Estimates from a network trained on simulations for possibly hypothetical materials.

1. RaGdAgS$_{3}$ in C2/m: ML-r2SCAN+rVV10 (remark: without LO-TO splitting) highest-frequency Γ mode without LO–TO splitting 288 cm-1
2. Ba$_{6}$HfGe$_{12}$ in R3m: ML-r²SCAN (remark: without LO-TO splitting) highest-frequency Γ mode without LO–TO splitting 238 cm-1
3. CaSn$_{3}$F$_{12}$ in P$\bar{1}$: ML-r²SCAN (remark: without LO-TO splitting) highest-frequency Γ mode without LO–TO splitting 602 cm-1
4. Ti3H14C15S4N3 in C2/c: ML-r2SCAN+rVV10 (remark: without LO-TO splitting) highest-frequency Γ mode without LO–TO splitting 3260 cm-1
5. Mg$_{3}$Pd$_{2}$Be$_{2}$P$_{4}$ in P$\bar{3}$m1: ML-r²SCAN (remark: without LO-TO splitting) highest-frequency Γ mode without LO–TO splitting 495 cm-1
6. Na$_{2}$TlTeSO$_{7}$ in P4$_{2}$: ML-r²SCAN (remark: without LO-TO splitting) highest-frequency Γ mode without LO–TO splitting 1098 cm-1
7. Hf$_{2}$Bi$_{18}$Mo$_{5}$O$_{46}$ in Cmc2$_{1}$: ML-PBE0 (remark: without LO-TO splitting) highest-frequency Γ mode without LO–TO splitting 957 cm-1
8. Sc7V7CoP8 in P-3m1: ML-r²SCAN (remark: without LO-TO splitting) highest-frequency Γ mode without LO–TO splitting 403 cm-1
9. InCrO3 in Cmcm: ML-r2SCAN+U (remark: without LO-TO splitting) highest-frequency Γ mode without LO–TO splitting 700 cm-1
10. Ca7Zr(ScO3)6 in R-3: ML-r²SCAN (remark: without LO-TO splitting) highest-frequency Γ mode without LO–TO splitting 675 cm-1
11. Na$_{2}$SrNpF$_{8}$ in I$\bar{4}$m2: ML-r2SCAN+U (remark: without LO-TO splitting) highest-frequency Γ mode without LO–TO splitting 473 cm-1
12. iron iodine boracite in P2$_{1}$: ML-r2SCAN+U (remark: without LO-TO splitting) highest-frequency Γ mode without LO–TO splitting 1316 cm-1
13. Sr$_{15}$V$_{8}$Bi$_{4}$O$_{40}$ in I$\bar{4}$2m: ML-r²SCAN (remark: without LO-TO splitting) highest-frequency Γ mode without LO–TO splitting 900 cm-1
14. RbSeO$_{4}$·H$_{2}$O in P$\bar{1}$: ML-r²SCAN (remark: without LO-TO splitting) highest-frequency Γ mode without LO–TO splitting 3624 cm-1
15. Cs$_{2}$Al$_{2}$ZrTeO$_{9}$ in P2$_{1}$/m: ML-HSE06 (remark: without LO-TO splitting) highest-frequency Γ mode without LO–TO splitting 917 cm-1
16. NaPb$_{2}$AcS$_{4}$ in I4/mmm: ML-HSEsol (remark: without LO-TO splitting) highest-frequency Γ mode without LO–TO splitting 216 cm-1
17. NaCa$_{3}$MgFeTi$_{4}$O$_{14}$ in P1: ML-r2SCAN+U (remark: without LO-TO splitting) highest-frequency Γ mode without LO–TO splitting 809 cm-1
18. ordered Hg$_{0.25}$Zn$_{0.75}$S in Pmn2$_{1}$: ML-r2SCAN+rVV10 (remark: without LO-TO splitting) highest-frequency Γ mode without LO–TO splitting 336 cm-1
19. Ba2Ga2O5 in Ima2: ML-PBE0 (remark: without LO-TO splitting) highest-frequency Γ mode without LO–TO splitting 721 cm-1
20. ordered TiSn$_{1.5}$Si$_{0.5}$ in C222$_{1}$: ML-r²SCAN (remark: without LO-TO splitting) highest-frequency Γ mode without LO–TO splitting 334 cm-1
21. YBr$_{2}$F in P6$_{3}$/mmc: ML-r²SCAN (remark: without LO-TO splitting) highest-frequency Γ mode without LO–TO splitting 410 cm-1
22. ZnFeVO4 in C2/m: ML-r2SCAN+U (remark: without LO-TO splitting) highest-frequency Γ mode without LO–TO splitting 668 cm-1
23. Ba$_{2}$Fe$_{4}$NiB$_{2}$MoO$_{14}$ in P$\bar{1}$: ML-r2SCAN+U (remark: without LO-TO splitting) highest-frequency Γ mode without LO–TO splitting 1169 cm-1
24. CsLi4NbO5 in P-1: ML-r²SCAN (remark: without LO-TO splitting) highest-frequency Γ mode without LO–TO splitting 795 cm-1